Machine-learning estimates, not calculations

ML-HSE06 predicts that the Si_Hf-Fe_i complex in monoclinic HfO2 (remark: shallow levels aren't counted) has a +4/+3 thermodynamic level (from VBM) of 1.01 eV.
ML-predicted HSE06 predicts that Se replacing an O atom beside an Al atom occupying a Ga site in β-Ga2O3 in C2/m (remark: shallow levels aren't counted) has a transition level above valence band (+2/0) of 1.47 eV.
estimated HSE06 gives a nearest-neighbor pair of Si in place of one Al atom and an Ag atom occupying an Al site in θ-Al2O3 in C2/m (remark: shallow levels aren't counted) a transition level above valence band (0/-1) of 1.87 eV.